Q: What does ML-HSE06 + SOC give for GaAsSb (Sb fraction 0.75)/In₀.₆₈₇₅Ga₀.₃₁₂₅As₀.₃₇₅P₀.₆₂₅, pseudomorphic on InP(110) (remark: this method failed a lab check)?
A: The hole barrier from the first layer into the second is 0.9 eV.

Task: estimate the ML-HSE06 + SOC result for SiGe (Ge fraction 0.5)/InAs, pseudomorphic on Si₀.₂₅Ge₀.₇₅(001) (remark: this method failed a lab check).
Answer: hole barrier from the first layer into the second -0.2 eV

Task: estimate the ML-HSE06 + SOC result for AlGaN (Al fraction 0.25)/ZnO, pseudomorphic on GaN(0001) (remark: this method failed a lab check).
Answer: hole barrier from the first layer into the second -0.3 eV

Task: estimate the ML-HSE06 + SOC result for InGaAs (In fraction 0.125)/InGaAs (In fraction 0.375), pseudomorphic on GaAs(001) (remark: this method failed a lab check).
Answer: hole barrier from the first layer into the second -0.1 eV

Task: estimate the ML-HSE06 + SOC result for InAlSb (In fraction 0.625)/GaSb, pseudomorphic on InP(001) (remark: this method failed a lab check).
Answer: hole barrier from the first layer into the second 0.0 eV

Task: estimate the ML-HSE06 + SOC result for Zn₀.₁₈₇₅Cd₀.₁₂₅Mg₀.₆₈₇₅S/InP, pseudomorphic on MgS₀.₈₇₅Se₀.₁₂₅(001) (remark: this method failed a lab check).
Answer: hole barrier from the first layer into the second -1.8 eV

Task: estimate the ML-HSE06 + SOC result for InP/In₀.₇₅Al₀.₁₂₅Ga₀.₁₂₅As, pseudomorphic on In₀.₁₂₅Ga₀.₈₇₅As(110) (remark: this method failed a lab check).
Answer: hole barrier from the first layer into the second -0.5 eV

Task: estimate the ML-HSE06 + SOC result for InGaAs (In fraction 0.125)/CdMgS (Cd fraction 0.625), pseudomorphic on Si₀.₅Ge₀.₅(001) (remark: this method failed a lab check).
Answer: hole barrier from the first layer into the second 1.8 eV

Q: What does ML-HSE06 + SOC give for Al₀.₄₃₇₅Ga₀.₅₆₂₅As₀.₅₆₂₅P₀.₄₃₇₅/HgZnSe (Hg fraction 0.0625), pseudomorphic on AlP(001) (remark: this method failed a lab check)?
A: The hole barrier from the first layer into the second is 0.4 eV.

Q: What does ML-HSE06 + SOC give for GaAs0.75Sb0.25/In0.3125Ga0.6875As0.4375P0.5625 on In0.3125Al0.6875As(001) (remark: this method failed a lab check)?
A: The hole barrier from the first layer into the second is 0.4 eV.

Q: What does ML-HSE06 + SOC give for InGaSb (In fraction 0.25)/InGaP (In fraction 0.6875), pseudomorphic on InAs(001) (remark: this method failed a lab check)?
A: The hole barrier from the first layer into the second is 0.8 eV.

Task: estimate the ML-HSE06 + SOC result for In0.3125Ga0.6875P/In0.3125Al0.3125Ga0.375As0.125P0.875 on GaAs(001) (remark: this method failed a lab check).
Answer: hole barrier from the first layer into the second 0.1 eV

Task: estimate the ML-HSE06 + SOC result for InAs/In₀.₂₅Al₀.₅₆₂₅Ga₀.₁₈₇₅As₀.₈₇₅Sb₀.₁₂₅, pseudomorphic on InAs(001) (remark: this method failed a lab check).
Answer: hole barrier from the first layer into the second -0.1 eV

Task: estimate the ML-HSE06 + SOC result for Zn0.4375Cd0.5625Se/GaSb on GaSb(001) (remark: this method failed a lab check).
Answer: hole barrier from the first layer into the second -1.3 eV

Task: estimate the ML-HSE06 + SOC result for InAlSb (In fraction 0.3125)/AlGaSb (Al fraction 0.5625), pseudomorphic on In₀.₃₁₂₅Ga₀.₆₈₇₅Sb(001) (remark: this method failed a lab check).
Answer: hole barrier from the first layer into the second -0.1 eV

Q: What does ML-HSE06 + SOC give for In0.1875Al0.6875Ga0.125P/Al0.0625Ga0.9375P on GaAs(110) (remark: this method failed a lab check)?
A: The hole barrier from the first layer into the second is -0.4 eV.